{"compound": "rhombohedral Ag-Ni-Al compound AgNi2Al", "space_group": "R-3m", "method": "ML-DFT-r2SCAN", "interband ε2 (1 eV)": 23.4}
{"compound": "Ac3FeGaTe7", "space_group": "P63", "system": "at 300 K", "method": "ML-DFT-r2SCAN", "frequency below which heat is carried (50%) [cm-1]": 21.6}
{"compound": "Ba3Nb3Ni12P7", "space_group": "Cmmm", "method": "ML-DFT-r2SCAN", "unscreened plasma energy of free electrons [eV]": 2.33}
{"compound": "C12H24Y3O12Tb", "space_group": "R3", "method": "ML-r2SCAN+rVV10 shifted to the HSE06 gap", "refractive index at 589 nm (across c)": 1.65}